Rough figures, taken from calculations and perturbed at random

| formula | space group | case | theory | result |
|---|---|---|---|---|
| monoclinic HfO2 | - | single Sr atom replacing Hf immediately neighbouring the Nb_Hf substitutional defect | approximate HSE06 | association energy for Nb_Hf(+1) + Sr_Hf(-2) → Nb_Hf–Sr_Hf(-1) 0.46 eV |
| 4H-SiC | P63mc | Ge on Si's site next to O on C's site | approximate HSE06 | binding energy of the pair in charge state +2 0.02 eV |
| zinc-blende GaAs | F-43m | S on As's site next to Te on As's site | approximate HSE06 | association energy for S_As(+1) + Te_As(+1) → S_As–Te_As(+2) -0.06 eV |